Estimated by a model fitted to DFT

Tl(101̄1) [P6₃/mmc]/Mg₃Sb₂(101̄1) [P3̄m1] was studied in estimated r2SCAN+rVV10 (remark: this method failed a lab check: work of separation), where its work of separation per unit area equals 0.63 J/m2.
Within estimated r2SCAN+rVV10, Pt₂Ge(101̄1) [P6̄2m]/LuPd(110) [Pm3̄m] is found to have a work of separation per unit area of 3.44 J/m2.
Within estimated r2SCAN+rVV10, V(100) [Im3̄m]/Si₃N₄(101̄0) [P6₃/m] (remark: this method failed a lab check: work of separation) is found to have a work of separation per unit area of 3.86 J/m2.
Within estimated r2SCAN+rVV10, Co(0001) on ZnTiO3(10−14) (ilmenite structure) (remark: this method failed a lab check: a work of adhesion's change between two substrates) is found to have an interface separation energy of 1.46 J/m2.
Within estimated r2SCAN+rVV10, MgTe₂(100) [Pa3̄]/ZrO₂(100) [Pca2₁] is found to have a work of separation per unit area of 0.79 J/m2.
Mg(0001) [P6₃/mmc]/Ba₂BiSbO₆(0001) [R3̄] was studied in estimated r2SCAN+rVV10 (remark: this method failed a lab check: work of separation), where its work of separation per unit area equals 1.19 J/m2.
Pd₂Si(112̄1) [P6̄2m]/Ta₄AlC₃(0001) [P6₃/mmc] was studied in estimated r2SCAN+rVV10, where its work of separation per unit area equals 4.01 J/m2.
the Al(001)/Mo₂C(111) (ζ-Fe2N structure) interface was studied in estimated r2SCAN+rVV10 (remark: this method has passed no lab check, and failed one on pairs that react), where its interface separation energy equals 3.46 J/m2.
Pm-3m TmIn3(110) on P4/mcc NbTe4(100) was studied in estimated r2SCAN+rVV10, where its work of separation per unit area equals 1.28 J/m2.
Within estimated r2SCAN+rVV10, LaMg₂(100) [Fd3̄m]/NaLuS₂(101̄4) [R3̄m] (remark: this method failed a lab check: work of separation) is found to have a work of separation per unit area of 0.74 J/m2.
Pm-3m ThRh3(110) on I4/mmm Sr4As2O(001) was studied in estimated r2SCAN+rVV10 (remark: this method failed a lab check: work of separation), where its work of separation per unit area equals 2.14 J/m2.
I4/m Zr5Te4(100) on Ama2 Sr2GeSe4(010) was studied in estimated r2SCAN+rVV10 (remark: this method failed a lab check: work of separation), where its work of separation per unit area equals 0.61 J/m2.